Surrogate-model predictions

Within ML-estimated HSE06, Br on N's site next to Mn on Ga's site in wurtzite GaN (P63mc) is found to have a binding energy (positive if they attract) (Br_N(+2) + Mn_Ga(0) → Br_N–Mn_Ga(+2)) of 0.67 eV.
The Be_Si–Ti_C pair in 4H-silicon carbide was studied in surrogate HSE06, where its binding energy (positive if they attract) (between neutral defects) equals 3.47 eV.
Within ML-predicted HSE06, the C_O–P_O pair in monoclinic gallium(III) oxide is found to have a binding energy (positive if they attract) (C_O(0) + P_O(+1) → C_O–P_O(+1)) of 2.09 eV.
Within surrogate HSE06, the Re_Al–V_N pair in 2H-aluminum nitride is found to have a binding energy (positive if they attract) (between neutral defects) of 2.41 eV.
The Ag_In–Lu_In pair in bixbyite indium(III) oxide (#206) was studied in ML-estimated HSE06, where its binding energy (positive if they attract) (between neutral defects) equals 0.12 eV.
The N_O–Sn_Hf pair in monoclinic hafnia (#14) was studied in estimated HSE06, where its binding energy (positive if they attract) (Fermi level at the conduction band's bottom) equals -0.6 eV.
Within ML-predicted HSE06, F on O's site next to Re on Si's site in alpha-quartz SiO2 (P3221) is found to have a binding energy (positive if they attract) (F_O(+1) + Re_Si(+2) → F_O–Re_Si(+3)) of -1.18 eV.
The Al_Si–Y_Si pair in β-silicon nitride was studied in ML-HSE06, where its binding energy (positive if they attract) (Fermi level at the valence band's top) equals 0.51 eV.
The B_Zr–Te_O pair in baddeleyite (zirconium dioxide) was studied in ML-HSE06, where its binding energy (positive if they attract) (B_Zr(+1) + Te_O(+4) → B_Zr–Te_O(+5)) equals 4.85 eV.
The Be_Al–Fe_Al pair in alpha-aluminum oxide was studied in ML-estimated HSE06, where its binding energy (positive if they attract) (Be_Al(-1) + Fe_Al(0) → Be_Al–Fe_Al(-1)) equals 0.21 eV.